Approximate values from a learned model for possibly hypothetical materials.

Task: estimate the ML-r²SCAN+rVV10 result for Hg4RbKCs2As4 (P6_3mc).
Answer: vibrational contribution to the free energy at 600 K -272 meV/atom

Task: estimate the ML-r²SCAN+U+rVV10 result for PtMn2Se6 (P-31m).
Answer: vibrational contribution to the free energy at 600 K -159 meV/atom

Q: What does ML-r²SCAN+rVV10 give for AlLiRbPSe (P2_12_12_1)?
A: The vibrational contribution to the free energy at 600 K is -132 meV/atom.

Q: What does ML-r²SCAN+rVV10 give for CaB2S4 (R-3c)?
A: The vibrational contribution to the free energy at 600 K is -72 meV/atom.

Q: What does ML-r²SCAN give for ThCr4Se8 (R-3m)?
A: The vibrational contribution to the free energy at 600 K is -167 meV/atom.

Task: estimate the ML-r²SCAN result for stannite-type SnMgCu2S4.
Answer: vibrational contribution to the free energy at 600 K -137 meV/atom

Q: What does ML-r²SCAN give for Pd2SiS3 (Cc)?
A: The vibrational contribution to the free energy at 600 K is -118 meV/atom.

Task: estimate the ML-r²SCAN result for Sr2Ta2I5O2F5 (Pmmn).
Answer: vibrational contribution to the free energy at 600 K -163 meV/atom

Q: What does ML-r²SCAN give for Ac3GaO6 (Cmc21)?
A: The vibrational contribution to the free energy at 600 K is -97 meV/atom.

Task: estimate the ML-r²SCAN result for AuHg6F12 (R-3).
Answer: vibrational contribution to the free energy at 600 K -186 meV/atom

Task: estimate the ML-r²SCAN result for TaCo2Ge (R-3m).
Answer: vibrational contribution to the free energy at 600 K -141 meV/atom

Q: What does ML-r²SCAN give for PdGa (Pm-3m)?
A: The vibrational contribution to the free energy at 600 K is -210 meV/atom.

Task: estimate the ML-r²SCAN+rVV10 result for VSc6Cs4S13 (Cm).
Answer: vibrational contribution to the free energy at 600 K -142 meV/atom

Q: What does ML-r²SCAN give for Ga2Ge3Pd5 (P-6)?
A: The vibrational contribution to the free energy at 600 K is -182 meV/atom.

Q: What does ML-r²SCAN+rVV10 give for ZnMgCs6F10 (I4/mcm)?
A: The vibrational contribution to the free energy at 600 K is -181 meV/atom.

Task: estimate the ML-r²SCAN+rVV10 result for RbAs (P212121).
Answer: vibrational contribution to the free energy at 600 K -242 meV/atom

Task: estimate the ML-r²SCAN result for AgAlSe2O8 (C2/m).
Answer: vibrational contribution to the free energy at 600 K -45 meV/atom

Task: estimate the ML-r²SCAN result for BiInPd2Hf2 (I-42d).
Answer: vibrational contribution to the free energy at 600 K -192 meV/atom

Q: What does ML-r²SCAN+U give for NbTiO3N (Amm2)?
A: The vibrational contribution to the free energy at 600 K is -26 meV/atom.

Q: What does ML-r²SCAN+rVV10 give for Sn2CdHgCs4 (P-1)?
A: The vibrational contribution to the free energy at 600 K is -310 meV/atom.

Task: estimate the ML-r²SCAN result for HfTaP3O12 (R3c).
Answer: vibrational contribution to the free energy at 600 K -8 meV/atom

Task: estimate the ML-r²SCAN+U result for Mn2BeF6 (C2/c).
Answer: vibrational contribution to the free energy at 600 K -76 meV/atom

Task: estimate the ML-r²SCAN result for KCuVS3 (Pc).
Answer: vibrational contribution to the free energy at 600 K -143 meV/atom

Task: estimate the ML-r²SCAN+U+rVV10 result for CdBa2Rb3Br9 (C2/m).
Answer: vibrational contribution to the free energy at 600 K -282 meV/atom

Q: What does ML-r²SCAN give for LuTeO4Cl (P-1)?
A: The vibrational contribution to the free energy at 600 K is -85 meV/atom.

Task: estimate the ML-r²SCAN+rVV10 result for Hg5Ag5Se3S2I3Cl2 (Pmmn).
Answer: vibrational contribution to the free energy at 600 K -260 meV/atom

Task: estimate the ML-r²SCAN+rVV10 result for NbK3Se4 (Pbam).
Answer: vibrational contribution to the free energy at 600 K -215 meV/atom

Task: estimate the ML-r²SCAN result for TaSc5ZrY5Sb12 (F-43m).
Answer: vibrational contribution to the free energy at 600 K -187 meV/atom

Q: What does ML-r²SCAN+rVV10 give for Be25MgTe26 (P3)?
A: The vibrational contribution to the free energy at 600 K is -102 meV/atom.

Task: estimate the ML-r²SCAN result for ReCsS4 (Pnma).
Answer: vibrational contribution to the free energy at 600 K -175 meV/atom

Task: estimate the ML-r²SCAN+rVV10 result for InCoSe2 (P-4m2).
Answer: vibrational contribution to the free energy at 600 K -192 meV/atom

Q: What does ML-r²SCAN+U give for BaV2O6H (Pm)?
A: The vibrational contribution to the free energy at 600 K is -19 meV/atom.